Estimated by a model fitted to DFT

L12 VIr3(100) on top of hexagonal MoS2(0001)
functional: ML-estimated r2SCAN+rVV10
remark: this method failed a lab check: work of separation
W_sep: 2.2 J m-2